Estimates, from a fitted model

# ML-estimated band gap [eV]; ML-estimated optical dielectric constant; ML-estimated Debye temperature θ_D [kelvins]; ML-estimated formation enthalpy [eV/at.]; ML-estimated coefficient of linear thermal expansion [10⁻⁶/K]
NbCu₃SeS₃ = 2.39 5.9 280 -0.68 11.4
MoBr₁.₉₈K₀.₀₂O₂ = 1.89 5.2 180 -1.3 25.5
KH₃Te₂O₆ = 4.14 3.29 240 -1.2 26.2
Rb0.05Cs1.95HfCl6 (space group Fm-3m) = 5.54 2.77 140 -2.4 35.5
Ag₁.₉₇Cd₀.₉₈Ge₀.₀₆₃Sn₀.₀₂₇Si₀.₉₃Se₄ = 1.93 6.7 190 -0.42 6.1
Al0.15FeB2.85O6 = 3.07 3.46 820 -2.5 5.7
KBeGeP3O11 = 6.48 2.44 490 -2.5 12.2
tin lead selenide (SnPbSe₃) = 0.66 12.5 170 -0.46 13.8
Bi₂In₂CaSrS₈ = 1.57 8.1 240 -1.1 14.6
La₅NaH₂O₉ = 4.83 4.02 360 -3.1 14.2
Rb₃Sb₃Pb₂S₆O₂₈ = 4.06 3.04 280 -1.7 18.0
TiNi0.2Co0.8Sb = 0.70 19.3 410 -0.65 9.5
potassium sodium zinc selenide (K₀.₂₈Na₁.₇₂Zn₃Se₄) = 2.75 5.1 230 -1.0 19.9
HfS₁.₁₉Se₀.₈₁ = 1.64 7.7 210 -1.7 12.2
rubidium chromium oxide (RbCr₅O₈) = 2.49 4.94 540 -2.3 8.9
Sm₂MnZn₀.₀₂Ni₀.₉₈O₆ = 1.60 5.4 430 -2.8 10.2
indium bismuth oxide (InBi₂₅O₃₉) = 3.02 5.9 240 -1.3 13.9
Tl₂Li₂GeS₆ = 2.38 5.5 200 -0.65 17.0
Cd₂GeSe₄ (space group #121) = 1.78 6.8 190 -0.56 8.8
K6Ta1.03Nb2.97S22 = 1.94 4.97 210 -1.0 27.6
aluminum silver oxide (Al₅AgO₈) = 5.12 2.96 600 -3.1 5.1
Tl2InAsSe4 = 1.54 9.0 140 -0.38 17.3
KAlSn₂Se₆ = 2.05 5.8 170 -0.79 15.6
TaAgS2O7 = 3.62 3.67 310 -1.7 13.4
CuCl1.9Br0.1 = 2.21 4.17 180 -0.73 24.5
lithium tantalum molybdenum oxide (LiTaMoO₆) (space group #227) = 3.23 4.86 430 -2.5 12.3
Ca₁.₉Sr₀.₁Sb₂O₂Se₃ = 1.50 11.4 220 -1.6 17.6
C₆Ge₂Na₃O₁₃ = 4.12 2.54 350 -1.5 23.3
F13Sm6 = 2.51 2.87 300 -4.0 16.2
La4Cd2GeSe10 = 2.00 7.1 220 -1.6 11.7
Ca₀.₆Sr₀.₄CuSCl = 2.91 4.71 290 -1.7 18.3
Dy2ZrS5 = 1.58 8.4 320 -2.1 12.8